Machine-learning estimates, not calculations

Q: What does ML-estimated HSE06 give for the Zr–Re complex (Zr_Hf–Re_Hf) in monoclinic HfO2?
A: The binding energy (positive if they attract) (Re_Hf(-2) + Zr_Hf(-1) → Re_Hf–Zr_Hf(-3)) is -0.01 eV.

Q: What does ML-predicted HSE06 give for the S–Ge complex (S_C–Ge_C) in 4H-SiC (remark: shallow levels aren't counted)?
A: The transition level above valence band (+1/0) is 2.77 eV.

Task: estimate the ML-HSE06 result for P on N's site next to interstitial Cr in wurtzite GaN (space group P63mc) (remark: shallow levels aren't counted).
Answer: transition level above valence band (+1/0) 2.74 eV

Q: What does ML-r2SCAN give for Ga interstitial migration in tetragonal ZrO2 (3+ charge state)?
A: The migration barrier is 1.91 eV.

Task: estimate the ML-estimated HSE06 result for the Ni–Mg complex (Ni_i–Mg_Al) in wurtzite AlN.
Answer: binding energy (positive if they attract) (Mg_Al(-1) + Ni_i(0) → Mg_Al–Ni_i(-1)) 0.27 eV

Task: estimate the ML-predicted r2SCAN result for O-vacancy-assisted migration of O-site As in θ-Al2O3 (1- charge state).
Answer: migration barrier 4.2 eV

Q: What does ML-predicted HSE06 give for the Li–Ga complex (Li_Zr–Ga_Hf) in monoclinic ordered Hf0.5Zr0.5O2 (space group Pc) (ordered alloy structure)?
A: The binding energy (positive if they attract) (Ga_Hf(0) + Li_Zr(0) → Ga_Hf–Li_Zr(0)) is 1.14 eV.

Q: What does estimated HSE06 give for the H–Ca complex (H_i–Ca_In) in bixbyite In2O3 (space group Ia-3)?
A: The binding energy (positive if they attract) (Fermi level at the conduction band's bottom) is 0.74 eV.